* glassy W25.4Y1.9O60.4N12.4: ML-r2SCAN+rVV10 (remark: a learned potential made the glass) Young's modulus 58 GPa
* Zn2OTe (P1), O monovacancy (V_O), at the allowed chemical potentials that minimize its formation energy: ML-r2SCAN+rVV10 with HSE06 band edges (remark: further charges may be stable) defect formation energy at mid-gap 0.8 eV
* glassy zirconium aluminum oxide (Zr0.59Al0.41O1.795): ML-r2SCAN (remark: a learned potential made the glass) ε(0) 18
* Y3GeS2 (P-3m1): ML-HSE06 estimated VBM–CBM gap 0.0 eV
* amorphous Al75Si25 oxynitride with 34% N: an ML model of a learned potential specific mass 2.9 g cm⁻³
* R-3m PdCoO2(0001) on P3121 AlPO4(0001): ML-r2SCAN+rVV10 with HSE06 band edges (remark: this method failed a lab check) Schottky barrier height for electrons 3.1 eV
* LaPd5 on a 3C-SiC (110) substrate: ML-r2SCAN with HSE06 band edges (remark: this method failed a lab check) Schottky barrier height for electrons 0.6 eV
* Ag (001)/Al-ended LiAlO2 (101): ML-r2SCAN+rVV10 (remark: this method failed a lab check) ideal work of separation 1.0 J/m^2
* β-Li3BN2, C replacing N (C_N): ML-r2SCAN with HSE06 band edges (remark: further charges may be stable) trap level Et − Ev (-/0) 1.8 eV
* TiSnMo (Cm): ML-r2SCAN elastic shear modulus 65 GPa
* Mg2Ga2SeS4 (P-3m1): ML-r2SCAN electronic dielectric constant 5.5
* Ga3Zr6Sc2C4Cl (P-6m2), (10-11) face: ML-r2SCAN surface energy per unit area 1.7 J/m^2
* Li3Al6Te9Pb2I7 (Cm): ML-r2SCAN+rVV10 elastic shear modulus 9 GPa
* AlGaN (31.25% Al)/InAlN (6.25% In), strained to Al0.4375Ga0.5625N (0001): ML-HSE06+SOC (remark: this method failed a lab check) conduction band offset (In0.0625Al0.9375N relative to Al0.3125Ga0.6875N) 0.6 eV
* glassy Te-Si-Sb (36 at.% Si and 13 at.% Sb, balance Te): ML-r2SCAN (remark: a learned potential made the glass) ε(0) 15
* CuZn (110)/diamond-structured C (110): ML-r2SCAN+rVV10 with HSE06 band edges Schottky barrier height for electrons 4.2 eV